Surrogate-model predictions

[estimated r2SCAN+rVV10] tetragonal ZrAl3(001)/rock-salt HoN(100) (remark: this method failed a lab check: work of separation): work of separation = 1.73 J/m²
[estimated r2SCAN+rVV10] fcc Pt(100)/spinel Co3O4(100) (remark: this method failed a lab check: work of separation): work of separation = 2.53 J/m²
[estimated r2SCAN+rVV10] hexagonal Hf(0001)/trigonal BaMg2As2(0001) (remark: this method failed a lab check: work of separation): work of separation = 1.55 J/m²
[estimated r2SCAN+rVV10] Ga(010) on KCl(110) (remark: this method failed a lab check: a work of adhesion's change between two substrates): work of separation = 0.37 J/m²
[estimated r2SCAN+rVV10] B2 YAg(100)/tetragonal TiAl(101): work of separation = 2.73 J/m²
[estimated r2SCAN+rVV10] Ru(0001) on Sr-ended SrZrO3(101) (orthorhombic perovskite structure) (remark: this method failed a lab check: a work of adhesion's change between two substrates): work of separation = 1.03 J/m²
[estimated r2SCAN+rVV10] orthorhombic TiGe2(111)/B2 YAg(100): work of separation = 2.96 J/m²
[estimated r2SCAN+rVV10] Os(0001) on LaScO3(001) (orthorhombic perovskite structure) (remark: this method failed a lab check: a work of adhesion's change between two substrates): work of separation = 1.65 J/m²
[estimated r2SCAN+rVV10] orthorhombic Hf3AlN(010)/MoSi2-type OsAl2(101) (remark: this method failed a lab check: work of separation): work of separation = 5.18 J/m²
[estimated r2SCAN+rVV10] Bi(0001) on Ta2B(101) (CuAl2 structure) (remark: this method has passed no lab check, and failed one on pairs that react): work of separation = 2.01 J/m²
[estimated r2SCAN+rVV10] P4/nmm CuMnAs(001) on F-43m CdS(100) (remark: this method failed a lab check: work of separation): work of separation = 1.8 J/m²
[estimated r2SCAN+rVV10] cubic ScPt(110)/orthorhombic Al4CO4(110) (remark: this method failed a lab check: work of separation): work of separation = 1.47 J/m²
[estimated r2SCAN+rVV10] cubic RhSi(100)/cubic Na2Se(110) (remark: this method failed a lab check: work of separation): work of separation = 0.88 J/m²
[estimated r2SCAN+rVV10] hexagonal CuS(0001)/cubic ScAl3(111): work of separation = 1.93 J/m²
[estimated r2SCAN+rVV10] orthorhombic BaZnF4(010)/orthorhombic BaSiO3(001): work of separation = 0.57 J/m²
[estimated r2SCAN+rVV10] rhombohedral Ni3S2(10-11)/tetragonal PbTiO3(100) (remark: this method failed a lab check: work of separation): work of separation = 1.2 J/m²